Surrogate-model predictions

At the ML-estimated r2SCAN+rVV10 level, cubic Rb₂PtCl₆(110) covered by bcc W(110) (remark: this method failed a lab check: work of separation) shows a work of separation of 1.1 J/m².
According to ML-estimated r2SCAN+rVV10, Pnnm PtGe2(101) on Fm-3m BaF2(110) (remark: this method failed a lab check: work of separation) has a work of separation of 0.58 J/m².